formula	symmetry	functional	bulk over shear modulus
Sc₅Zn₃	P6₃/mcm, No. 193	ML-r2SCAN	1.9
CaY₃Mg₈	P3m1, No. 156	ML-r2SCAN	1.5
Ga₂Se	Cmcm, No. 63	ML-r2SCAN+rVV10	1.6
ZrFe2Ge2	I4/mmm	ML-r2SCAN	2.4